# Machine-learning estimates (not simulated directly)

ML-r2SCAN run on tetragonal BaSrCu (P4/nmm, tetragonal) finished: rms Fermi velocity = 4.0 ×10⁵ m/s
ML-r2SCAN run on orthorhombic GdGaAl₆ (Cmmm, orthorhombic) finished: rms Fermi velocity = 7.7 ×10⁵ m/s
ML-r2SCAN+rVV10 run on Y6GeAs2Sn3 (C2/m) finished: rms Fermi velocity = 5.1 ×10⁵ m/s
ML-r2SCAN run on La9Sc2Cu4Sn4Pd24 (P4mm) finished: rms Fermi velocity = 4.0 ×10⁵ m/s
ML-r2SCAN run on tetragonal Sr₆Zn₄Ga₈SiGe₆ (P-4m2, tetragonal) finished: rms Fermi velocity = 8 ×10⁵ m/s
ML-r2SCAN run on Sr2Cu3Si (Pmm2) finished: rms Fermi velocity = 5.4 ×10⁵ m/s
ML-r2SCAN run on Y2Zn3InGa4 (P-4m2) finished: rms Fermi velocity = 7.5 ×10⁵ m/s
ML-r2SCAN+U run on orthorhombic CoCuO₃ (Pnma, orthorhombic) finished: rms Fermi velocity = 1.4 ×10⁵ m/s
ML-r2SCAN run on orthorhombic V₅Ru₆Pt (Immm, orthorhombic) finished: rms Fermi velocity = 2.4 ×10⁵ m/s
ML-r2SCAN run on cubic Ca₂GeOs₂Pd (Fd-3m, cubic) finished: rms Fermi velocity = 3.7 ×10⁵ m/s
ML-r2SCAN run on SrMn2Bi (R-3m) finished: rms Fermi velocity = 2.9 ×10⁵ m/s
ML-r2SCAN run on orthorhombic GaLaZn₁₀ (Pmmm, orthorhombic) finished: rms Fermi velocity = 7.9 ×10⁵ m/s
ML-r2SCAN run on Zn4In2Ag4IrAu (Pm) finished: rms Fermi velocity = 9 ×10⁵ m/s
ML-r2SCAN run on orthorhombic ErTaSi (Cmcm, orthorhombic) finished: rms Fermi velocity = 4.4 ×10⁵ m/s
ML-r2SCAN+rVV10 run on La8Si2Sb3As (Cmc21) finished: rms Fermi velocity = 2.0 ×10⁵ m/s
ML-r2SCAN run on rhombohedral Sc₄HfAgIn₂ (R-3m, rhombohedral) finished: rms Fermi velocity = 2.2 ×10⁵ m/s
ML-r2SCAN run on Ga9Cu3Rh2 (P3112) finished: rms Fermi velocity = 6.4 ×10⁵ m/s
ML-r2SCAN run on orthorhombic Sc₃PdO₇ (C222₁, orthorhombic) finished: rms Fermi velocity = 1.1 ×10⁵ m/s
ML-r2SCAN run on rhombohedral Pt₃Pb₄ (R-3m, rhombohedral) finished: rms Fermi velocity = 9 ×10⁵ m/s
ML-r2SCAN run on monoclinic Y₂Nb₄Ge₃Ti₃ (C2/c, monoclinic) finished: rms Fermi velocity = 2.0 ×10⁵ m/s
ML-r2SCAN+rVV10 run on monoclinic Zn₄Ge₂Sb₃As (C2, monoclinic) finished: rms Fermi velocity = 4.0 ×10⁵ m/s
ML-r2SCAN run on orthorhombic La₃CS₂ (Fddd, orthorhombic) finished: rms Fermi velocity = 5.6 ×10⁵ m/s
ML-r2SCAN+rVV10 run on orthorhombic Sr₉Ni₃BiB (Fmm2, orthorhombic) finished: rms Fermi velocity = 2.3 ×10⁵ m/s
ML-r2SCAN run on tetragonal HfNi₅Ge (P4/mmm, tetragonal) finished: rms Fermi velocity = 4.2 ×10⁵ m/s
ML-r2SCAN run on orthorhombic La₆Au₅Zn (Immm, orthorhombic) finished: rms Fermi velocity = 4.9 ×10⁵ m/s
ML-r2SCAN run on rhombohedral Y₃Rh₇Au₂ (R-3m, rhombohedral) finished: rms Fermi velocity = 3.1 ×10⁵ m/s
ML-r2SCAN+U run on trigonal Cu₂SbF₈ (P-3m1, trigonal) finished: rms Fermi velocity = 2.4 ×10⁵ m/s
ML-r2SCAN run on orthorhombic SrCo₂Ga₄ (Immm, orthorhombic) finished: rms Fermi velocity = 3.3 ×10⁵ m/s
ML-r2SCAN run on rhombohedral Zr₂VCo₃ (R-3m, rhombohedral) finished: rms Fermi velocity = 3.1 ×10⁵ m/s
ML-r2SCAN run on Cr3NiZn (Cmcm) finished: rms Fermi velocity = 2.2 ×10⁵ m/s
ML-r2SCAN run on orthorhombic Ba₄Ru₃Ag (Pmm2, orthorhombic) finished: rms Fermi velocity = 3.4 ×10⁵ m/s
ML-r2SCAN run on orthorhombic Y₃NiSe₂ (Immm, orthorhombic) finished: rms Fermi velocity = 2.9 ×10⁵ m/s